Estimated by a model fitted to DFT

With surrogate HSE06, we obtain for a nearest-neighbor pair of a Cl atom at an interstitial site and a Mn_Ga substitution in wurtzite GaN an energy gain upon Mn_Ga(-1) + Cl_i(+1) → Mn_Ga–Cl_i(0) of 1.33 eV.
With estimated HSE06, we obtain for a Zn atom occupying a Ga site beside a Ta atom occupying a Ga site in β-Ga2O3 in C2/m a complex binding energy with E_F at the conduction band's bottom of 0.22 eV.
With ML-predicted r2SCAN, we obtain for P on the O site paired with a O vacancy in the -1 charge state in HfSiO4 in I41/amd (zircon-type) a migration energy of 3.99 eV.
Calculations on Cu on Al's site next to Ti on Al's site in θ-Al2O3 with ML-estimated HSE06 yield a binding energy associated with Cu_Al(-1) + Ti_Al(+1) → Cu_Al–Ti_Al(0) of 0.75 eV.
With estimated HSE06, we obtain for Cu at a site normally held by C and an extra Cl atom between lattice sites on neighbouring sites in 3C-SiC a binding energy with pair and constituents neutral of 2.75 eV.
With surrogate HSE06, we obtain for the Nb_Sc-K_i complex in bixbyite Sc2O3 (remark: shallow levels aren't counted) a transition level for +2/+1 relative to the VBM of 3.94 eV.
With surrogate HSE06, we obtain for Se on Si's site next to a vacancy of Ge in SiGe, ordered as zinc blende (the real alloy is random) a binding energy with pair and constituents neutral of 2.64 eV.
Calculations on a nearest-neighbor pair of a Mn atom at an interstitial site and substitutional Si on the Ge sublattice in diamond-cubic Ge in Fd-3m with estimated HSE06 (remark: shallow levels aren't counted) yield a depth of the +2/+1 level below the CBM of 0.58 eV.
Calculations on interstitially diffusing Ga [+1] in bulk 2H-WSe2 with estimated r2SCAN yield a migration barrier of 1.39 eV.
Calculations on S at a site normally held by O and F substituting for O on neighbouring sites in Hf0.5Zr0.5O2 in hafnia's polar orthorhombic form, with Hf and Zr in alternate (001) planes with estimated HSE06 (remark: shallow levels aren't counted) yield a thermodynamic charge transition level (-1/-3) from the valence band of 5.47 eV.
Calculations on the vanadium–vacancy pair moving on the C sublattice in diamond-cubic C in Fd-3m (q=-2) with ML-predicted HSE yield a migration barrier of 6.68 eV.
Calculations on P on Hf's site next to Ta on Hf's site in polar orthorhombic HfO2 with ML-estimated HSE06 (remark: shallow levels aren't counted) yield a +2/0 ionization level above the VBM of 4.11 eV.
Calculations on an Al_Zn substitution paired with Nb replacing a Zn atom in zinc-blende ZnSe with estimated HSE06 yield a pair binding energy for a Fermi level at the valence band's top of -0.24 eV.
With surrogate HSE06, we obtain for Ag on Si's site next to interstitial F in diamond cubic Si (remark: shallow levels aren't counted) a ε(0/-1) above the valence band maximum of 0.84 eV.
Calculations on a complex of Zr in place of one Ti atom and interstitial F in anatase TiO2 with estimated HSE06 yield a binding energy for Zr_Ti(0) + F_i(+1) → Zr_Ti–F_i(+1) of 0.11 eV.
Calculations on Pt migration by the interstitial mechanism in In2O3 in Ia-3 (bixbyite, charge +4) with ML-r2SCAN yield a migration barrier of 1.78 eV.